Output of a DFT surrogate for known or invented materials (not simulated directly)

Formula, Symmetry, Functional, Size of hydrostatic d [pC/N]
CsRuNH2S2, I-42d, ML-r2SCAN meta-GGA, 0.4